CoSeS10N6O13 in P-3 by ML-r²SCAN+rVV10 -> B0 18.0 GPa
Cs2Ir2Ge in Fdd2 by ML-r²SCAN -> B0 36.9 GPa